At the ML-HSE level, C16H15TaOS (space group P1) shows an estimated energy band gap of 3.27 eV.
At the ML-HSE level, Sr2Mn(BO3)2 (space group R-3m) shows an estimated energy band gap of 4.40 eV.
According to ML-HSE, La2Sn2GeO6 (space group P-1) has an estimated energy band gap of 1.52 eV.
According to ML-HSE, Zn3Ga2Se6 (space group Cmmm) has an estimated energy band gap of 1.84 eV.
At the ML-HSE level, yttrium zirconium phosphide (YZrP) (space group I4/mmm) shows an estimated energy band gap of 0.00 eV.
According to ML-HSE, NH4AlSiO4 (space group Cc) has an estimated energy band gap of 6.65 eV.
According to ML-HSE, calcium osmium oxide (Ca2OsO6) (space group P-3m1) has an estimated energy band gap of 1.97 eV.
According to ML-HSE, NaAgO (space group Pnma) has an estimated energy band gap of 2.43 eV.
According to ML-HSE, zinc thallium copper fluoride (ZnTl2Cu2F2) (space group C2/m) has an estimated energy band gap of 0.00 eV.
According to ML-HSE, Co2I3Br3 (space group Pm) has an estimated energy band gap of 0.39 eV.
According to ML-HSE, Lu16PoTe8S15 (space group Cmm2) has an estimated energy band gap of 1.73 eV.
According to ML-HSE, cesium ruthenate(VI) (Cs2RuO4) (space group Fddd) has an estimated energy band gap of 2.69 eV.
According to ML-HSE, FrSc(CO3)2 (space group C2/c) has an estimated energy band gap of 5.42 eV.
According to ML-HSE, K2Cu2GeTe4 (space group Fmm2) has an estimated energy band gap of 0.82 eV.
At the ML-HSE level, tantalum titanium nickel fluoride (Ta3TiNiF19) (space group C2/m) shows an estimated energy band gap of 2.12 eV.
According to ML-HSE, KBaBiWO6 (space group F-43m) has an estimated energy band gap of 2.96 eV.
According to ML-HSE, K2CdSiS4 (space group I-42m) has an estimated energy band gap of 3.86 eV.
At the ML-HSE level, HgGe2Cl6 (space group C2/m) shows an estimated energy band gap of 3.43 eV.
According to ML-HSE, C8H26O4Pt2 (space group P-1) has an estimated energy band gap of 4.52 eV.
According to ML-HSE, bismuth orthoborate (BiBO3) (space group P21212) has an estimated energy band gap of 4.39 eV.
At the ML-HSE level, cadmium silver niobium oxide (Cd3AgNbO6) (space group P21) shows an estimated energy band gap of 2.10 eV.
At the ML-HSE level, Ba2Ta2Co3PbO12 (space group P21) shows an estimated energy band gap of 3.00 eV.
According to ML-HSE, EuY3(PO4)4 (space group Cm) has an estimated energy band gap of 3.29 eV.
According to ML-HSE, K2Np(PO4)2 (space group P-3) has an estimated energy band gap of 3.90 eV.